Output of a DFT surrogate for materials that may not exist (not simulated directly)

monoclinic Li$_2$BaGeTeSe$_3$ (Cm) | ML-r²SCAN+rVV10 | bulk modulus K: 32.1 GPa
Al$_{0.875}$In$_{0.125}$Sb/In$_{0.375}$Ga$_{0.625}$As$_{0.125}$Sb$_{0.875}$ heterostructure on a (001) GaSb substrate | ML-HSE06 + spin-orbit coupling (remark: this method failed a lab check) | barrier height for holes going from In$_{0.125}$Al$_{0.875}$Sb to In$_{0.375}$Ga$_{0.625}$As$_{0.125}$Sb$_{0.875}$: -0.36 eV
triclinic C$_{15}$H$_9$NO$_2$ (P$\bar{1}$) | ML-r²SCAN+rVV10 | bulk modulus K: 13.9 GPa
a-GeYTaO$_x$N$_y$ (Ge:Y:Ta = 51:34:15, O:N = 78:22) | ML-HSE06 hybrid DFT (remark: a learned potential made the glass) | estimated electronic band gap taking tail states into account: 3.94 eV
tetragonal HfPt$_4$(121) slab (I4/m) | ML-r2SCAN meta-GGA | surface formation energy: 1.84 J/m^2
Nb2GeC (P63/mmc), neutral C vacancy, C-rich | ML-r2SCAN meta-GGA | defect formation enthalpy ΔH$_f$: 2.04 eV
monoclinic YRhO$_3$ (Pc) | ML-HSE06 hybrid DFT | high-frequency dielectric constant: 6.58
Ca2LaNi6Ge3 (R-3m) | ML-r2SCAN meta-GGA | formation enthalpy: -0.44 eV atom⁻¹
PdBi$_2$/InSe monolayer contact | ML-r²SCAN+rVV10 with HSE06 band edges (remark: this method failed a lab check) | n-type Schottky barrier height: 0.08 eV
rhombohedral DyCuTeWO$_8$ (R3c) | ML-r2SCAN meta-GGA | isotope-pure κ$_{ph}$ at T = 300 K, averaged over directions (BTE, r2SCAN): 1.78 W/m·K
cubic MgHf$_4$Sb (F$\bar{4}$3m) | ML-r2SCAN meta-GGA | elastic shear modulus: 44.9 GPa
triclinic BaVSe$_3$ (P$\bar{1}$) | ML-r²SCAN+U (remark: without LO-TO splitting) | highest optical phonon frequency at Γ: 348 cm-1
tetragonal LiNi$_4$As$_3$ (P4/mmm) | ML-r2SCAN meta-GGA | estimated bandgap: 0.00 eV
trigonal HfZr$_2$TiNbTc (P3) | ML-DFT (PBEsol) | bulk modulus K: 137 GPa
Ta-doped Al at 500 K | ML-r2SCAN meta-GGA | Gibbs free energy of grain boundary segregation: -0.32 eV
monoclinic Sr$_2$Mg$_3$S$_5$ (Cm) | ML-r2SCAN meta-GGA | high-frequency dielectric constant: 4.43